Task: estimate the ML-r2SCAN+rVV10 result for orthorhombic C5K5FeN3S5 (Pnma, no. 62).
Answer: enthalpy of formation -0.5 eV per atom

Task: estimate the ML-DFT-r2SCAN result for tetragonal Hf2VGa6Ir2Rh (I-4, no. 82).
Answer: ω_p 2.1 eV

Task: estimate the ML-r2SCAN+rVV10 with HSE06 band edges result for Cr (110)/MgF2 (100).
Answer: n-type Schottky barrier height 2.8 eV

Task: estimate the ML-DFT-HSE06 result for tetragonal Y2Fe2O5F2 (I41/amd, no. 141).
Answer: predicted electronic band gap 3.6 eV

Q: What does ML-r2SCAN+rVV10 give for cubic TiC (100) deposited on cubic SrO (100) (remark: this method failed a lab check)?
A: The interfacial work of separation is 0.7 J/m².

Task: estimate the ML-DFT-PBEsol result for MoTc (Pm-3m).
Answer: ρ(300 K) 14 micro-ohm cm

Task: estimate the ML-DFT-r2SCAN result for tetragonal Ti2Al8ZnGe7 (P4/mmm, no. 123).
Answer: enthalpy of formation 0.0 eV per atom

Q: What does ML-r2SCAN+D3 give for a-Sb14Si11Te70S5 (remark: a learned potential made the glass)?
A: The form. energy is 0.0 eV per atom.

Q: What does ML-DFT-HSE06 give for N on Se's site in BaSe2 (C2/c) (remark: further charges may be stable)?
A: The (0/−) CTL above the VBM is 1.2 eV.

Q: What does ML-DFT-r2SCAN give for trigonal Ba3MgZr2O8 (P-3m1, no. 164)?
A: The K_0 is 85 GPa.

Task: estimate the ML-r2SCAN+rVV10 with HSE06 band edges result for Fm-3m KCl(100) on P63/m AcCl3(10-10).
Answer: valence-band edge of the film above that of the substrate 0.4 eV

Task: estimate the ML-DFT-r2SCAN result for orthorhombic Al2CoCu4Pt (Pmmm, no. 47).
Answer: ω_p 4.3 eV

Q: What does ML-DFT-r2SCAN give for the HfPt3/CdSe (0001) contact?
A: The interfacial energy is 1.2 J/m².

Task: estimate the ML-r2SCAN with HSE06 band edges result for Nb3Sb on CdTe(110) (remark: this method failed a lab check).
Answer: n-type Schottky barrier height 0.2 eV

Task: estimate the ML-r2SCAN+rVV10 result for orthorhombic CoTiW2S6 (Cmcm, no. 63) (remark: without LO-TO splitting).
Answer: top zone-centre optical mode 430 cm^-1

Task: estimate the ML-DFT-r2SCAN result for a film of MnMo on a-ZrO2 (remark: a learned potential made the glass).
Answer: unrelaxed W_sep 3.0 J/m²

Q: What does ML-r2SCAN with HSE06's shift give for a-Ge30Ag31Te14Se25 (remark: a learned potential made the glass; this method failed a lab check)?
A: The predicted optical gap E_opt from Tauc extrapolation is 0.5 eV.

Task: estimate the ML-DFT-r2SCAN result for the (001) face of monoclinic CuTi2F10 (C2/m, no. 12).
Answer: γ_surf 0.3 J/m²

Q: What does ML-DFT-r2SCAN give for the (12-31) face of hexagonal CaY3Sn4Pd5 (P-6, no. 174)?
A: The E_vac − E_F is 3.8 eV.

Task: estimate the ML-DFT-r2SCAN result for Lu2FeCo6 (Pbam).
Answer: enthalpy of formation -0.1 eV per atom

Task: estimate the ML model of the study of adsorption in HSE06 (starting from r2SCAN's structures) result for the (10-10) face of hexagonal Y3Rh2Tl3 (P-62m, no. 189).
Answer: HSE06 adsorption energy of CO -1.8 eV

Q: What does ML-r2SCAN+rVV10 give for trigonal La2O2S (01-11) deposited on tetragonal SrS2 (112) (remark: this method failed a lab check)?
A: The interfacial work of separation is 0.7 J/m².

Task: estimate the ML-DFT-r2SCAN result for CrSi2Ni9Au (P21/c).
Answer: K_0 204 GPa

Q: What does ML-r2SCAN+rVV10 give for orthorhombic Zn2AsN3 (Imm2, no. 44)?
A: The predicted electronic band gap is 0.9 eV.